These calculated values have been blurred a little, so none is exact

According to approximate HSE06, substitutional Ga on the Al site with the V_O defect as its nearest neighbour in α-Al2O3 (R-3c) has a binding energy for Ga_Al(-1) + v_O(0) → Ga_Al–v_O(-1) of 1.83 eV. According to approximate HSE06, the Sc_Al-Y_Al pair in 2H-AlN has a reaction energy gain for Sc_Al(0) + Y_Al(+1) → Sc_Al–Y_Al(+1) of 0.18 eV. According to approximate HSE06, the F_O-Sr_Hf pair in Hf0.5Zr0.5O2 in hafnia's polar orthorhombic form, with Hf and Zr in alternate (001) planes (remark: the host may rearrange around F_O–Sr_Hf(+1)) has a transition level for +1/-1 relative to the VBM of 0.73 eV. According to approximate HSE06, Ti on Mg's site next to a vacancy of Mg in rock-salt MgO has a position of the +2/+1 level above the VBM of 0.24 eV.